gold nickel silicide Au3Ni6Si2 (Im-3m); ML-r²SCAN; estimated band gap: 0.00 eV